{"formula": "monoclinic Cu₂Si₂As₂SeS", "sg": "No. 6", "case": "(011) face, from the bulk band edges", "xc": "ML-HSE06", "E_vac − E_VBM [eV]": 5.25}